Approximate values: calculated results with some random noise added.

For sulfur at the oxygen position adjacent to the lithium interstitial (S_O–Li_i) in beta-gallium oxide (C2/m, No. 12), we find the approximate HSE binding energy of the complex (positive if bound) for neutral defects to be about -0.41 eV.
We report the approximate r²SCAN free energy of grain boundary segregation for vanadium solute in hcp Co at 850 K as -0.1 eV.
What does approximate r²SCAN give for the strongest segregation energy of Ta in the Pd matrix (T = 600 K)? 0.0 eV.
Using approximate r2SCAN with HSE06 band edges, we find that the Schottky barrier height for electrons for C49-TiSi2 on H-terminated diamond(111) (remark: this method failed its lab check) is 4.90 eV.
What does approximate r2SCAN+rVV10 with HSE06 band edges give for the Schottky barrier height for electrons of a cubic Ir (100)/rhombohedral Al6Ge5 (11-20) stack (remark: this method failed a lab check: a barrier's change between two metals on one substrate)? about 1.18 eV.
If approximate HSE is used for indium at the tin position adjacent to zinc at the tin position (In_Sn–Zn_Sn) in rutile tin dioxide (remark: the host may rearrange around In_Sn–Zn_Sn(0)), the resulting binding energy of the complex (positive if bound) for neutral defects is 1.85 eV.
